{"compound": "(1 1 0)-oriented Cr15S4Se12W5 surface", "space_group": "Cmcm, no. 63", "method": "ML-r²SCAN", "r²SCAN adsorption energy of H [eV]": -0.14}